Surrogate-model predictions

disilicon dinitride oxide (space group Cmc2<sub>1</sub>, #36), Fe interstitial neighboring C substituting for Si by surrogate hybrid DFT (HSE06) → E<sub>b</sub> (positive = bound) for (C<sub>Si</sub>–Fe<sub>i</sub>)[2-] from C<sub>Si</sub>[2-] + Fe<sub>i</sub>[0] 1.66 eV
IGZO (space group P2/m, #10), W substituting for Ga neighboring Br substituting for O, compositionally ordered alloy by ML-predicted hybrid DFT (HSE06) → E<sub>b</sub> (positive = bound) for Fermi level at the valence band maximum -1.37 eV